Machine-learning estimates, not calculations

Compound	Symmetry	Case	Functional	Binding energy (Fermi level at the conduction band's bottom) [eV]
polar orthorhombic HfO2	Pca21	C-on-O substitution as a nearest neighbour of the Sn_Hf substitutional defect	surrogate HSE06	-0.36